{"formula": "CrMn2O4", "sg": "No. 62", "xc": "ML-r2SCAN+U", "estimated band-gap energy [eV]": 0.71}
{"formula": "amorphous Sn84Ge16 oxide", "xc": "ML-r2SCAN+rVV10", "remark": "a learned potential made the glass", "density [g/cm3]": 6.24}
{"formula": "Na2MgCrRe2B6P12", "sg": "No. 36", "xc": "ML-r2SCAN", "κL (avg., isotopically pure, 300 K, r2SCAN-BTE) [W/(m·K)]": 9.9}
{"formula": "Ia-3 Y2O3(110) on R-3m KSmS2(0001)", "xc": "ML-r2SCAN+rVV10 with HSE06 band edges", "remark": "4f levels left out", "hole barrier from Y2O3 into KSmS2 [eV]": -1.49}
{"formula": "amorphous Ge28Te44Se28", "xc": "ML-r2SCAN with HSE06's shift", "remark": "a learned potential made the glass; this method failed a lab check", "estimated Tauc band gap [eV]": 0.83}
{"formula": "CaZrGeO5", "sg": "No. 2", "case": "Fe incorporated on the Ge sublattice (Fe_Ge)", "xc": "ML-r2SCAN with HSE06 band edges", "remark": "further charges may be stable", "charge-state transition level (-/0) referenced to the VBM [eV]": 2.32}
{"formula": "Mg2Ir5PB2", "sg": "No. 127", "case": "neutral vacant Mg site (Va_Mg), Mg-rich growth conditions", "xc": "ML-r2SCAN", "formation enthalpy [eV]": 2.16}
{"formula": "amorphous 52GeO2–26SrO–16TiO2–6HfO2 (mol%)", "xc": "ML-r2SCAN+rVV10", "remark": "a learned potential made the glass", "per-atom formation energy [eV atom⁻¹]": -2.53}